Estimates for ideal, clean interfaces

Calculations on Li3Sb (100)/BaSe (100) with ML-estimated r2SCAN+rVV10 yield a work of separation of 0.8 J/m².

Calculations on HfTe2 (0001)/TbHg (111) with ML-estimated r2SCAN+rVV10 yield a work of separation of 1.5 J/m².